Estimates, from a fitted model

For each compound: ML-estimated atomic volume [Å^3]; ML-estimated bulk modulus [GPa]; ML-estimated shear modulus [GPa]; ML-estimated thermal conductivity [W/(cm K)]; ML-estimated Debye temperature [K]
CrH4C3O5: 10.71 19.1 13 0.0252 359
CuYbP2 (P4/nmm): 16.40 104 47 0.123 295
TlLiY: 23.4 52 28 0.149 230
Sr3P6H20C6O22: 10.49 30.0 15 0.0160 358
Hg12Nb3Ce: 21.1 82 31 0.125 156
In2Ni3Pt: 14.58 154 53 0.218 278
Y3Cd5: 24.6 63 32 0.214 243
W7Li2O22: 12.70 84 48 0.0300 353
FeRbP3BO11: 12.87 59 39 0.0354 475
CuH6IS3O3: 14.28 16.2 9 0.0117 226
Ba5.92Ca0.08H4Pt2NF: 23.5 36.9 18 0.0078 189
PrCu2PO6: 11.97 91 44 0.0238 400
TbSe3Bi: 26.8 48.9 23 0.0072 193
ReH5P5ClNGa4: 15.97 42.3 23 0.0248 296
InSe4Ta: 24.7 36.9 19 0.0147 179
Mo7Zr: 16.19 230 100 0.75 406
InTaGd2O7: 13.12 167 80 0.0135 426
Ta5Se2: 18.55 89 50 0.082 249
RbAs3H2O9: 13.01 39.9 26 0.0220 348
Na3CrC6S6: 19.92 19.2 10 0.0184 246
silver phosphide: 17.45 81 25 0.263 203
PrW1.9Cr0.1O9: 15.06 69 32 0.0188 293
Na0.1K0.9P4N7: 11.87 111 73 0.092 666
NdOs2 (Fd-3m): 18.64 184 51 0.098 200
Eu2RuMgO6: 11.77 163 70 0.0413 430
MgGe4H5N3O6: 11.50 53 29 0.0389 437
NbH7WC3S2Cl6: 16.78 11.9 7.3 0.0165 191
V2NbKO8: 15.33 38.9 25 0.0229 345
Rb3TbV2O8: 17.64 47.5 24 0.0179 296
TaH9C7ClO: 11.19 10.8 6.3 0.0222 239
Sn2Cu4Ca3N6: 13.88 102 54 0.0434 381
Tm2As7Ru12: 15.14 199 80 0.089 344